Estimates from a network trained on simulations for materials that may not exist (not simulated directly)

[ML-HSE06] CaF2 [Pnma], Gd on Ca's site (remark: further charges may be stable; 4f levels left out): trap level E_t − E_v (0/-1) = 8.96 eV
[ML-r2SCAN with HSE06 band edges] Pb2TiO6 [P321], Ti vacancy (remark: further charges may be stable): trap level E_t − E_v (0/-1) = 1.55 eV
[ML-HSE06] lanthanum oxyfluoride (LaOF) [P4/nmm], N substituting for O (remark: further charges may be stable): trap level E_t − E_v (0/-1) = 2.20 eV
[ML-HSE06] NbS3 [P21/c], interstitial H (remark: further charges may be stable): trap level E_t − E_v (0/-1) = 0.70 eV
[ML-r2SCAN with HSE06 band edges] Ba2ZrGeO6 [Fm-3m], Ge-on-Zr antisite (remark: further charges may be stable): trap level E_t − E_v (0/-1) = 4.38 eV
[ML-r2SCAN with HSE06 band edges] barium tungstate (BaWO4) [I4_1/a], Cl substituting for O (remark: further charges may be stable): trap level E_t − E_v (0/-1) = 5.28 eV
[ML-HSE06] CaZnSnS4 [Fdd2], N substituting for S (remark: further charges may be stable): trap level E_t − E_v (0/-1) = 1.03 eV
[ML-HSE06] LiInMo3O8 [P3m1], Ga on Mo's site (remark: further charges may be stable): trap level E_t − E_v (0/-1) = 1.81 eV